Values estimated by a neural network (not calculations)

1. YFeAu4Rh2 in P4/mmm: ML-r²SCAN mean acoustic wave velocity 1.95 km s⁻¹
2. Au10V3Hf3 in No. 71: ML-r²SCAN mean acoustic wave velocity 2.04 km s⁻¹
3. MnLa2SrS5 in No. 140: ML-r²SCAN mean acoustic wave velocity 2.90 km s⁻¹
4. Ca3Au2Mg in Cm: ML-r²SCAN mean acoustic wave velocity 1.83 km s⁻¹
5. Mn5Ti5Sb4Te2 in No. 99: ML-r²SCAN mean acoustic wave velocity 2.43 km s⁻¹
6. ZnMgSrS3 in No. 63: ML-r²SCAN mean acoustic wave velocity 3.07 km s⁻¹
7. VBiFeO5 in P21/c: ML-r2SCAN+U mean acoustic wave velocity 2.59 km s⁻¹
8. SbAsS5 in No. 1: ML-r2SCAN+rVV10 mean acoustic wave velocity 1.74 km s⁻¹
9. La2Ir4EuGe4 in No. 121: ML-r²SCAN mean acoustic wave velocity 2.55 km s⁻¹
10. HfTaCo4Si4 in P4/mmm: ML-r²SCAN mean acoustic wave velocity 4.02 km s⁻¹
11. Cu2HfGe in P63/mmc: ML-r²SCAN mean acoustic wave velocity 2.76 km s⁻¹
12. Co3Cu in R-3m: ML-r²SCAN mean acoustic wave velocity 3.53 km s⁻¹
13. Ca4SrGa5Sn in P-6m2: ML-r²SCAN mean acoustic wave velocity 2.87 km s⁻¹
14. TaNd2NaO6 in No. 12: ML-r²SCAN mean acoustic wave velocity 3.24 km s⁻¹
15. CuRhLa2P2O2 in No. 115: ML-r²SCAN mean acoustic wave velocity 2.94 km s⁻¹
16. Lu5SeO4 in No. 71: ML-r²SCAN mean acoustic wave velocity 2.74 km s⁻¹
17. Hf4Ni in I4/m: ML-r²SCAN mean acoustic wave velocity 2.04 km s⁻¹
18. Tb5Se8 in No. 216: ML-r2SCAN+rVV10 mean acoustic wave velocity 1.50 km s⁻¹
19. ZnCrO3 in P-1: ML-r2SCAN+U mean acoustic wave velocity 4.01 km s⁻¹
20. Hf2Sm2Si6O19 in No. 148: ML-r²SCAN mean acoustic wave velocity 3.80 km s⁻¹
21. Sn2PtRhLa in No. 129: ML-r²SCAN mean acoustic wave velocity 2.22 km s⁻¹
22. Cu8Zr3Mg in No. 160: ML-r²SCAN mean acoustic wave velocity 3.01 km s⁻¹
23. CoPSe3S in P1: ML-r2SCAN+rVV10 mean acoustic wave velocity 2.14 km s⁻¹
24. GaCoZr in No. 189: ML-r²SCAN mean acoustic wave velocity 3.34 km s⁻¹
25. Zn4AuZr5 in No. 123: ML-r²SCAN mean acoustic wave velocity 2.43 km s⁻¹
26. WIn2O6 in No. 136: ML-r²SCAN mean acoustic wave velocity 3.60 km s⁻¹
27. HfZr2Cu3Be3 in Amm2: ML-r²SCAN mean acoustic wave velocity 3.28 km s⁻¹
28. ordered Sr2Mg0.5Cd0.5Al0.5In0.5N3 in No. 1: ML-r²SCAN mean acoustic wave velocity 3.34 km s⁻¹
29. Y4RuPd2In in R-3m: ML-r²SCAN mean acoustic wave velocity 2.35 km s⁻¹
30. WSr2CaN4 in No. 31: ML-r²SCAN mean acoustic wave velocity 2.24 km s⁻¹
31. ordered AmTe0.5S0.5 in No. 160: ML-r²SCAN mean acoustic wave velocity 1.97 km s⁻¹
32. U2GeSi2 in No. 71: ML-r²SCAN mean acoustic wave velocity 2.73 km s⁻¹